crystal, space group, method, total solar absorptance of an opaque surface [%]
LaCo4P12, Im-3, ML-r²SCAN, 56.0
rhombohedral Cu3TiSb4, No. 146, ML-r²SCAN, 38.6
Y2MgIr2Sn3, Cm, ML-r²SCAN, 47.8
monoclinic SrRhPtAu2, No. 8, ML-r²SCAN, 42.6
Ta2Ti2Mn2GeRh, P4mm, ML-r²SCAN, 43.3
orthorhombic Nb4P3N, No. 72, ML-r2SCAN+rVV10, 41.1
hexagonal La3Pd2AuIn3, No. 189, ML-r²SCAN, 43.2
tetragonal CaPd9Sb2, No. 123, ML-r²SCAN, 38.2
tetragonal Pd5GaAs, No. 123, ML-r²SCAN, 36.6
Mg3Ir4B, P4/mmm, ML-r²SCAN, 34.3
monoclinic Hf5Sc15V4C12, No. 12, ML-r²SCAN, 53.8
Ba3Sr6Zn2Au4, R-3m, ML-r²SCAN, 37.4
AlCr4Ga3Se8, R3m, ML-r²SCAN, 68.1
tetragonal Sc2AuZn, No. 123, ML-r²SCAN, 45.2
cubic Pt3Mg5, No. 229, ML-r²SCAN, 33.3
TiZnGaAl, Pmmm, ML-r²SCAN, 47.3
Ca3Zr3Nb8Mo8Pd2, R3m, ML-r²SCAN, 36.7
Rh4Te, P-421c, ML-r²SCAN, 32.3
orthorhombic Ga5Y, No. 65, ML-r²SCAN, 20.8
tetragonal InZnO5, No. 123, ML-r²SCAN, 66.3
trigonal Sr2La4ZnTe7, No. 164, ML-r2SCAN+rVV10, 71.5
F3Rh4P4, Immm, ML-r²SCAN, 59.1
orthorhombic Sr6Si3NiAg6Au4, No. 25, ML-r²SCAN, 44.0
tetragonal Mg4Au3Ga, No. 123, ML-r²SCAN, 12.1